Machine-learning estimates, not calculations

Fm-3m Na2Se(110) on Pnma Sb2Se3(100) by ML-r2SCAN+rVV10 -> interface separation energy 0.28 J/m²
cubic TaN(100)/cubic GeTe(110) by ML-r2SCAN+rVV10 (remark: this method failed a lab check: work of separation) -> interface separation energy 1.31 J/m²
AlB2-type YbSi2(11-21)/trigonal SnSe2(0001) by ML-r2SCAN+rVV10 (remark: this method failed a lab check: work of separation) -> interface separation energy 1.05 J/m²
TaN(110) (rock salt type) covered by Ce(111) by ML-r2SCAN+rVV10 (remark: this method has passed no lab check, and failed one on pairs that react) -> work of interfacial separation per unit area 3.88 J/m²
hexagonal CuS(0001)/rhombohedral Al4C3(0001) by ML-r2SCAN+rVV10 (remark: this method failed a lab check: work of separation) -> interface separation energy 1.08 J/m²
hexagonal TiSe(10-10)/orthorhombic Cs2S3(010) by ML-r2SCAN+rVV10 (remark: this method failed a lab check: work of separation) -> interface separation energy 0.25 J/m²
rhombohedral Ba2NF(10-14)/hexagonal SrAs(10-10) by ML-r2SCAN+rVV10 -> interface separation energy 0.97 J/m²
Pm-3m NbRh3(110) on Fm-3m LiBr(110) by ML-r2SCAN+rVV10 (remark: this method failed a lab check: work of separation) -> interface separation energy 1.09 J/m²
cubic ScB12(110)/monoclinic Cu2SiS3(010) by ML-r2SCAN+rVV10 (remark: this method failed a lab check: work of separation) -> interface separation energy 2.46 J/m²
rhombohedral perovskite-structured LaAlO3(10−14) covered by Fe(110) by ML-r2SCAN+rVV10 (remark: this method failed a lab check: a work of adhesion's change between two substrates) -> work of interfacial separation per unit area 1.5 J/m²
La(111) on Pd2Si(10−11) (Fe2P structure) by ML-r2SCAN+rVV10 (remark: this method has passed no lab check, and failed one on pairs that react) -> work of interfacial separation per unit area 3.03 J/m²
Pm-3m NiAl(110) on Fm-3m InTe(100) by ML-r2SCAN+rVV10 -> interface separation energy 1.08 J/m²
TaN(11-20) [P-6m2]/cementite-type Cr3C(010) by ML-r2SCAN+rVV10 -> interface separation energy 4.63 J/m²
trigonal MgAl2C2(0001)/tetragonal La2Pd2O5(100) by ML-r2SCAN+rVV10 -> interface separation energy 1.27 J/m²
orthorhombic Ti6Ge5(011)/hexagonal Zn(10-10) by ML-r2SCAN+rVV10 -> interface separation energy 2.57 J/m²
P-62m Pd2Ge(11-21) on Imm2 Cu2SnTe3(010) by ML-r2SCAN+rVV10 -> interface separation energy 1.01 J/m²
Cmcm CrB(010) on R3m InSe(0001) by ML-r2SCAN+rVV10 (remark: this method failed a lab check: work of separation) -> interface separation energy 1.47 J/m²
hexagonal MoC(11-20)/cubic Nb3Sn(111) by ML-r2SCAN+rVV10 -> interface separation energy 4.09 J/m²
calcite-structured CaCO3(10−14) covered by Cu(001) by ML-r2SCAN+rVV10 (remark: this method failed a lab check: a work of adhesion's change between two substrates) -> work of interfacial separation per unit area 0.69 J/m²
rutile RuO2(100)/orthorhombic V3B4(110) by ML-r2SCAN+rVV10 -> interface separation energy 3.6 J/m²
tetragonal Ba4As2O(101)/trigonal Mg4Ta2O9(0001) by ML-r2SCAN+rVV10 -> interface separation energy 1.12 J/m²
C15 YRh2(100)/perovskite NdRhO3(100) by ML-r2SCAN+rVV10 (remark: this method failed a lab check: work of separation) -> interface separation energy 3.63 J/m²
rhombohedral BiFeO3(11-20)/perovskite CaSnO3(001) by ML-r2SCAN+rVV10 -> interface separation energy 3.02 J/m²
Pb(001) on LiCl(001) (rock salt structure) by ML-r2SCAN+rVV10 (remark: this method failed a lab check: a work of adhesion's change between two substrates) -> work of interfacial separation per unit area 0.27 J/m²